In0.0625Al0.8125Ga0.125As0.9375Sb0.0625/Ga0.375Al0.625As interface (substrate: Al0.25Ga0.75As(001)); ML-HSE06 with spin–orbit coupling (remark: this method failed a lab check); valence band offset ΔE_v (positive if lower in the second layer) 0.1 eV
Mn6GaCoO16 (P-1); ML-r²SCAN+U; formation energy per atom -1.7 eV atom⁻¹
Fe2NiRh (Cmmm); ML-r²SCAN; plasma frequency 5.6 eV
LiScS2 (Fd-3m); ML-HSE06; estimated band gap 2.5 eV